Surrogate-model predictions

cubic V₃Ge(110)/cubic CaS(100) stack / estimated r2SCAN+rVV10 (remark: this method failed a lab check: work of separation) / work of separation 1.71 J/m²
tetragonal Hf₃Ge(110)/tetragonal ZnGa₂S₄(100) stack / estimated r2SCAN+rVV10 (remark: this method failed a lab check: work of separation) / work of separation 2.63 J/m²
Pm-3m TiRu(100) on Pm-3m TbHg(110) / estimated r2SCAN+rVV10 / work of separation 3.41 J/m²
cubic SiGe(110)/orthorhombic Au₂O₃(010) stack / estimated r2SCAN+rVV10 / work of separation 3.91 J/m²